# Values estimated by a neural network for possibly hypothetical materials (not simulated directly)

When EuMgGeS4 (Fddd) is calculated with ML-r²SCAN, the predicted electronic band gap is 0.2 eV. We ran ML-r2SCAN with HSE06's shift on amorphous germanium-selenium-sulfur (23 at.% Ge, 51 at.% Se and 26 at.% S) (remark: a learned potential made the glass; this method failed a lab check) and found that its predicted Tauc bandgap E_g is 1.9 eV. When a lithium nitride (10-10) (P6/mmm)/carbon(110) (Fd-3m) heterostructure is calculated with ML-r2SCAN+rVV10 with HSE06 band edges, the valence-band edge of Li3N above that of C is 1.0 eV. When Sr2VN3 (Cmcm) (temperature: 300) is calculated with ML-r²SCAN, the r2SCAN-BTE orientationally averaged lattice thermal conductivity at 300 K in the isotopically pure limit is 4 W m-1 K-1. We ran ML-HSE on RbLiSO4 (P21/c) and found that its ε_∞ is 2.2. We ran ML-HSE06 + SOC on the InGaN (6.25% In)–InAlN (37.5% In) heterointerface, pseudomorphic on GaN(0001) (remark: this method failed a lab check) and found that its valence-band edge of In0.0625Ga0.9375N above that of In0.375Al0.625N is 0.0 eV. We ran ML-HSE on CoGaAsO (P4/nmm) and found that its predicted electronic band gap is 0.0 eV. We ran ML-r2SCAN with HSE06's shift on amorphous Zn47Fe39Si14 oxide (remark: a learned potential made the glass; this method failed a lab check) and found that its predicted Tauc bandgap E_g is 3.6 eV. We ran ML-r²SCAN on GaAl3B5 (P-6m2) and found that its orientation-averaged linear expansion coefficient α(300 K) is 13 ppm/K. When amorphous Hf65Si35 oxynitride with 17% N is calculated with ML-r2SCAN with HSE06's shift (remark: a learned potential made the glass; this method failed a lab check), the predicted Tauc bandgap E_g is 4.5 eV. When a neutral vacant O site in K4GdTm3Ag4Se2O6 (Pm) (O-rich) is calculated with ML-r²SCAN, the E_f is 6.4 eV. We ran ML-r²SCAN on the (110) surface of LiCd2AlTe4 (I-42m) and found that its ionization potential (IP) is 5.7 eV. We ran ML-r²SCAN on CaPdPt3Au2 (Pnma) and found that its ΔH_f is -0.4 eV atom⁻¹. We ran ML-r2SCAN+rVV10 on Na4Ag2Te3I12Br6 (C2/m) and found that its predicted electronic band gap is 1.2 eV. We ran ML-HSE on PaNbGeO6 (P-1) and found that its ε_∞ is 4.8. When the a-SiO2/a-HfO2 interface with Ga–Eu oxide interlayer (cation ratio 75:25) is calculated with ML-r²SCAN (remark: a learned potential made the glass; this method failed a lab check; the HfO2 is largely crystalline), the V_th shift is -0.05 V. We ran ML-r2SCAN+U on Mg2NiF6 (C2/m) (remark: without LO-TO splitting) and found that its highest optical phonon frequency at Γ is 546 cm⁻¹. When the Ba0.5Sr0.5TiO3–K0.5Na0.5SbO3 heterointerface, pseudomorphic on AgTaO3(001) is calculated with an ML model of a dielectric-dependent hybrid + SOC (remark: this method failed a lab check), the conduction-band edge of K0.5Na0.5SbO3 above that of Ba0.5Sr0.5TiO3 is -1.9 eV. When Ag2Zn2SiO5 (P63) is calculated with ML-HSE, the predicted electronic band gap is 2.0 eV. We ran ML-HSE06 + SOC on the In0.875Ga0.125As0.75Sb0.25–In0.75Al0.25As0.5Sb0.5 heterointerface, pseudomorphic on CdS0.6875Te0.3125(001) (remark: this method failed a lab check) and found that its conduction-band edge of In0.75Al0.25As0.5Sb0.5 above that of In0.875Ga0.125As0.75Sb0.25 is 0.5 eV. We ran ML-HSE on amorphous Al76Si24 oxide (remark: a learned potential made the glass) and found that its predicted gap with tail states is 5.4 eV. We ran ML-HSE on LaY2Sc3P6 (P1) and found that its predicted electronic band gap is 0.0 eV. When ordered NaBTe1.5S0.5 (C2) is calculated with ML-HSE, the predicted electronic band gap is 2.3 eV. When the (10-1) surface of ordered TlAgHg0.5Zn1.5As2Se6 (C2) is calculated with ML-r²SCAN, the surface energy σ is 0.3 J/m².